# Values estimated by a neural network for known or invented materials (not simulated directly)

Calculations on SrRbSb(001) surface in P4/nmm with ML-r²SCAN+rVV10 yield a γ_surf of 0.22 J/m2.
With ML-DFT-r2SCAN, we obtain for BeTa6Ge2(10-11) surface in P-62m a γ_surf of 2.69 J/m2.
Calculations on Al4BaO7(110) surface in C2/c with ML-r²SCAN+rVV10 yield a γ_surf of 1.51 J/m2.
Calculations on TaMgAcCaO6(010) surface in Pc with ML-DFT-r2SCAN yield a γ_surf of 1.38 J/m2.
With ML-DFT-r2SCAN, we obtain for HgRa2(210) surface in Pnma a γ_surf of 0.33 J/m2.
With ML-DFT-r2SCAN, we obtain for CdSrBr4(110) surface in I4_1/a a γ_surf of 0.22 J/m2.
With ML-DFT-r2SCAN, we obtain for Ga3Mn8V4Si(110) surface in Pm-3m a γ_surf of 1.88 J/m2.
Calculations on the (12-32) surface of YWN3 in R3c with ML-r²SCAN+rVV10 yield a γ_surf of 1.92 J/m2.